Estimates from a network trained on simulations for known or invented materials (not simulated directly)

At the ML-r2SCAN level, the ZrO₂–crystalline Ti₃Ir interface (remark: a learned potential made the glass) shows a W_sep (unrelaxed) of 4.70 J m-2.
According to ML-r2SCAN, crystalline SbW on amorphous ZrO2 (remark: a learned potential made the glass) has a W_sep (unrelaxed) of 0.56 J m-2.
According to ML-r2SCAN, La2PdRuSb4 (Pm) has a modulus of rigidity (G) of 33.1 GPa.
At the ML-r2SCANh level, monoclinic NbAm₃O₆ (P2₁/c) shows a formation energy per atom of -3.17 eV/atom.
At the ML-r2SCAN+rVV10 level, monoclinic ordered BaTe₀.₅Se₂.₅ (Cm) (remark: without LO-TO splitting) shows a highest-frequency Γ mode without LO–TO splitting of 227 cm^-1.
At the ML-r2SCAN+rVV10 level, glassy Nb₀.₅₂Si₀.₄₈OxNy (N/(N+O) = 0.71) (remark: a learned potential made the glass) shows an E of 154 GPa.
At the ML-r2SCAN level, the ZrO₂–crystalline Os₃Au interface (remark: a learned potential made the glass) shows a W_sep (unrelaxed) of 1.51 J m-2.
At the ML-HSE06 level, Rb2KAs2Cl9 (P321) shows a predicted band gap E_g of 3.15 eV.